Neural-network predictions:

At the ML-r²SCAN + spin-orbit coupling level, TaZrBaKO$_6$ (F$\bar{4}$3m, cubic) shows a band gap E$_g$ including spin-orbit coupling (r2SCAN) of 3.09 eV. According to ML-r²SCAN + spin-orbit coupling, C$_{10}$H$_{13}$N$_5$OS (C2, monoclinic) has a band gap E$_g$ including spin-orbit coupling (r2SCAN) of 3.03 eV. At the ML-r²SCAN + spin-orbit coupling level, ordered Rb$_{0.8}$Cs$_{0.2}$F (Immm, orthorhombic) shows a band gap E$_g$ including spin-orbit coupling (r2SCAN) of 6.26 eV. According to ML-r²SCAN + spin-orbit coupling, BaCs$_2$SiO$_4$ (Cmce, orthorhombic) has a band gap E$_g$ including spin-orbit coupling (r2SCAN) of 4.27 eV. According to ML-r²SCAN + spin-orbit coupling, K$_6$RbCs$_2$P$_3$ (Pmmn, orthorhombic) has a band gap E$_g$ including spin-orbit coupling (r2SCAN) of 0.79 eV. According to ML-r²SCAN + spin-orbit coupling, Al3As2PH3O12F3 (P-1) has a band gap E$_g$ including spin-orbit coupling (r2SCAN) of 5.38 eV. According to ML-r²SCAN + spin-orbit coupling, SrBa2Sb2 (P-3m1) has a band gap E$_g$ including spin-orbit coupling (r2SCAN) of 0.78 eV. According to ML-r²SCAN + spin-orbit coupling, Mo$_3$Lu$_2$Ba$_6$O$_{18}$ (R$\bar{3}$m, rhombohedral) has a band gap E$_g$ including spin-orbit coupling (r2SCAN) of 2.35 eV. At the ML-r²SCAN + spin-orbit coupling level, C$_{15}$H$_{19}$NO$_2$ (P$\bar{1}$, triclinic) shows a band gap E$_g$ including spin-orbit coupling (r2SCAN) of 3.45 eV. According to ML-r²SCAN + spin-orbit coupling, Al$_4$HgP$_4$S (R3m, rhombohedral) has a band gap E$_g$ including spin-orbit coupling (r2SCAN) of 1.82 eV. According to ML-r²SCAN + spin-orbit coupling, Ga$_3$Al$_2$La$_3$O$_{12}$ (Ia$\bar{3}$d, cubic) has a band gap E$_g$ including spin-orbit coupling (r2SCAN) of 4.16 eV. At the ML-r²SCAN + spin-orbit coupling level, InSiSbO$_6$ (C2/m, monoclinic) shows a band gap E$_g$ including spin-orbit coupling (r2SCAN) of 2.75 eV.